Machine-learning estimates for real and hypothetical materials (not simulated directly).

With ML-DFT (r2SCAN), we obtain for YTi6Al3Pd2 [Imm2, No. 44] an rms band velocity at the Fermi level of 1.9 ×10⁵ m/s.

With ML-DFT (r2SCAN), we obtain for TiGe [Fd-3m] an rms band velocity at the Fermi level of 3.0 ×10⁵ m/s.

With ML-DFT (r2SCAN), we obtain for Zr3N [P4_2/n, No. 86] an rms band velocity at the Fermi level of 1.9 ×10⁵ m/s.

Calculations on Hf21Zn2Ag7Au15 [I222, No. 23] with ML-DFT (r2SCAN) yield an rms band velocity at the Fermi level of 2.8 ×10⁵ m/s.

Calculations on K3NaZn2F9 [P-3m1] with ML-DFT (r2SCAN) yield an rms band velocity at the Fermi level of 1.4 ×10⁵ m/s.

With ML-DFT (r2SCAN), we obtain for CrNiC [P-62m] an rms band velocity at the Fermi level of 2.0 ×10⁵ m/s.

Calculations on Tl3Cr2PaSe6 [C2/m, No. 12] with ML-r2SCAN+rVV10 yield an rms band velocity at the Fermi level of 2.3 ×10⁵ m/s.

With ML-DFT (r2SCAN), we obtain for Ca2N [R-3m, No. 166] an rms band velocity at the Fermi level of 5.7 ×10⁵ m/s.

Calculations on Sc2PdMg5 [Cmcm, No. 63] with ML-DFT (r2SCAN) yield an rms band velocity at the Fermi level of 4.3 ×10⁵ m/s.

Calculations on Cu3Ag2Zn9 [Immm, No. 71] with ML-DFT (r2SCAN) yield an rms band velocity at the Fermi level of 11 ×10⁵ m/s.

Calculations on Zr2Al3Cr2Ni14 [R3m, No. 160] with ML-DFT (r2SCAN) yield an rms band velocity at the Fermi level of 1.6 ×10⁵ m/s.

With ML-DFT (r2SCAN), we obtain for Li3NbTeW2C15 [Pmmm, No. 47] an rms band velocity at the Fermi level of 5.4 ×10⁵ m/s.